Neural-network predictions for materials that may not exist

a-SiO2/a-HfO2 interface with Nb–Th oxide interlayer (cation ratio 75:25) | ML-r2SCAN meta-GGA (remark: a learned potential made the glass; this method failed a lab check; the HfO2 is largely crystalline) | change in threshold voltage -0.201 V
a-SiO2/a-HfO2 interface with Al–Hg oxide interlayer (cation ratio 50:50) | ML-r2SCAN meta-GGA (remark: a learned potential made the glass; this method failed a lab check; the HfO2 is largely crystalline) | change in threshold voltage -0.457 V
a-SiO2/a-HfO2 interface with Sr–Nd oxide interlayer (cation ratio 75:25) | ML-r2SCAN meta-GGA (remark: a learned potential made the glass; this method failed a lab check; the HfO2 is largely crystalline) | change in threshold voltage -1.045 V
amorphous SiO2/HfO2 gate stack with 10.9×10¹⁴ cations/cm² in its 50% Dy–50% Yb oxide dipole layer | ML-r2SCAN meta-GGA (remark: a learned potential made the glass; this method failed a lab check; the HfO2 is largely crystalline) | change in threshold voltage -0.339 V
a-SiO2/a-HfO2 interface with Lu–Ti oxide interlayer (cation ratio 50:50) | ML-r2SCAN meta-GGA (remark: a learned potential made the glass; this method failed a lab check; the HfO2 is largely crystalline) | change in threshold voltage -0.091 V
a-SiO2/a-HfO2 interface with Nb–Sc oxide interlayer (cation ratio 50:50) | ML-r2SCAN meta-GGA (remark: a learned potential made the glass; this method failed a lab check; the HfO2 is largely crystalline) | change in threshold voltage -0.110 V
a-SiO2/a-HfO2 interface with Ce–Ga oxide interlayer (cation ratio 50:50) | ML-r2SCAN meta-GGA (remark: a learned potential made the glass; this method failed a lab check; the HfO2 is largely crystalline) | change in threshold voltage -0.279 V
a-SiO2/a-HfO2 interface with Mg–Sc oxide interlayer (cation ratio 75:25) | ML-r2SCAN meta-GGA (remark: a learned potential made the glass; this method failed a lab check; the HfO2 is largely crystalline) | change in threshold voltage -0.312 V